Estimated by a model fitted to DFT

estimated r2SCAN gives P atom at an interstitial site carrying total charge -3 in HfO2 (polar orthorhombic) a migration barrier of 1.24 eV.